Q: What does ML-r2SCAN+rVV10 give for two-layer Hf3WSe8 (remark: this method failed a lab check)?
A: The work of separation is 0.31 J/m².

Q: What does ML-r2SCAN+rVV10 give for bilayer LaTeI (remark: this method failed a lab check)?
A: The work of separation is 0.20 J/m².

Q: What does ML-r2SCAN+rVV10 give for bilayer CdCl3 (remark: this method failed a lab check)?
A: The work of separation is 0.20 J/m².

Task: estimate the ML-r2SCAN+rVV10 result for bilayer ScSe2 (remark: this method failed a lab check).
Answer: work of separation 0.34 J/m²

Task: estimate the ML-r2SCAN+rVV10 result for two-layer Zr2AsTe2 (remark: this method failed a lab check).
Answer: work of separation 0.36 J/m²

Task: estimate the ML-r2SCAN+rVV10 result for two-layer AgNH3F (remark: this method failed a lab check).
Answer: work of separation 0.46 J/m²

Task: estimate the ML-r2SCAN+rVV10 result for two-layer Sb2SeO2 (remark: this method failed a lab check).
Answer: work of separation 0.38 J/m²

Task: estimate the ML-r2SCAN+rVV10 result for bilayer Ta3SeBr7 (remark: this method failed a lab check).
Answer: work of separation 0.25 J/m²